Surrogate-model predictions for real and hypothetical materials (not first-principles results):

Crystal  Space group  Functional  Result
tetragonal Ge3Ti  P4/mmm, tetragonal  ML-DFT (r2SCAN)  imaginary part of the interband dielectric function at 0.75 eV 45.5
monoclinic CaAu11Si  C2/m, monoclinic  ML-DFT (r2SCAN)  imaginary part of the interband dielectric function at 0.5 eV 100
monoclinic ZnAl2Sb  C2/c, monoclinic  ML-DFT (r2SCAN)  E_coh with spin-orbit coupling 2.63 eV atom⁻¹
orthorhombic Zr5NiPt2  Pbam, orthorhombic  ML-DFT (r2SCAN)  imaginary part of the interband dielectric function at 5 eV 10.4